Ru4OTe9Br4 in C2/c | ML-r2SCAN+rVV10 shifted to the HSE06 gap | predicted absorption onset relative to the band gap 0.203 eV
Mg3CoAl8O16 in P-4m2 | ML-r2SCAN+U shifted to the HSE06 gap | predicted absorption onset relative to the band gap 0.644 eV
CaMgZr2O6 in R3 | ML-r2SCAN shifted to the HSE06 gap | predicted absorption onset relative to the band gap 0.055 eV
ordered GeTe0.5Se1.5 in Cm | ML-r2SCAN+rVV10 shifted to the HSE06 gap | predicted absorption onset relative to the band gap 0.767 eV
CdCuTi(PO4)3 in R3c | ML-r2SCAN shifted to the HSE06 gap | predicted absorption onset relative to the band gap 0.088 eV
RbLiZrCl6 in P-31c | ML-r2SCAN+rVV10 shifted to the HSE06 gap | predicted absorption onset relative to the band gap 0.006 eV
TlHPO3 in P21/c | ML-r2SCAN shifted to the HSE06 gap | predicted absorption onset relative to the band gap 0.155 eV
HgZnNiBr6 in P-31c | ML-r2SCAN+U shifted to the HSE06 gap | predicted absorption onset relative to the band gap 0.244 eV
K2Ba5F12 in R-3m | ML-r2SCAN+rVV10 shifted to the HSE06 gap | predicted absorption onset relative to the band gap 0.211 eV
ZrTi2CoP2O12 in P21/c | ML-r2SCAN+U shifted to the HSE06 gap | predicted absorption onset relative to the band gap 0.097 eV
C5H5Br2N3 in Pbcn | ML-r2SCAN+rVV10 shifted to the HSE06 gap | predicted absorption onset relative to the band gap 0.098 eV
Cs2K11MgIn2As7 in P42/m | ML-r2SCAN+rVV10 shifted to the HSE06 gap | predicted absorption onset relative to the band gap 0.191 eV
Sr4Rh3Se3O12I in P1 | ML-r2SCAN shifted to the HSE06 gap | predicted absorption onset relative to the band gap 0.137 eV
LiAl2O2N in Cmc21 | ML-r2SCAN+rVV10 shifted to the HSE06 gap | predicted absorption onset relative to the band gap 0.181 eV
Cs7TlHg8F24 in P21/c | ML-r2SCAN shifted to the HSE06 gap | predicted absorption onset relative to the band gap 1.052 eV
KTl(HF2)2 in I422 | ML-r2SCAN shifted to the HSE06 gap | predicted absorption onset relative to the band gap 0.175 eV
CaCo2(As2O7)2 in P1 | ML-r2SCAN+U shifted to the HSE06 gap | predicted absorption onset relative to the band gap 0.070 eV
LiAgIn2S4 in I-4 | ML-r2SCAN shifted to the HSE06 gap | predicted absorption onset relative to the band gap 0.054 eV
RbLaZnSe3 in Cmcm | ML-r2SCAN+rVV10 shifted to the HSE06 gap | predicted absorption onset relative to the band gap 0.108 eV
K2PuH4Br2 in C2/m | ML-r2SCAN+rVV10 shifted to the HSE06 gap | predicted absorption onset relative to the band gap 0.084 eV
LiCa2YH8 in P1 | ML-r2SCAN shifted to the HSE06 gap | predicted absorption onset relative to the band gap 0.438 eV
ordered RaTe0.5S0.5 in R-3m | ML-r2SCAN+rVV10 shifted to the HSE06 gap | predicted absorption onset relative to the band gap 0.194 eV
C4H5LiTe4O3 in P21 | ML-r2SCAN+rVV10 shifted to the HSE06 gap | predicted absorption onset relative to the band gap 0.118 eV
C10H14B2Cl4Br2O4As in P-1 | ML-r2SCAN+rVV10 shifted to the HSE06 gap | predicted absorption onset relative to the band gap 0.074 eV